Mg6Pd2Pt [P-3m1] by ML-r2SCAN -> formation energy -0.54 eV/atom
Sr7Ni14O30 (strontium nickel oxide) [I-42m] by ML-r2SCAN+U -> formation energy -1.54 eV/atom
NaPaGeO5 [C2/c] by ML-r2SCAN -> formation energy -2.78 eV/atom
K2O [Fm-3m] by ML-r2SCAN -> formation energy -1.15 eV/atom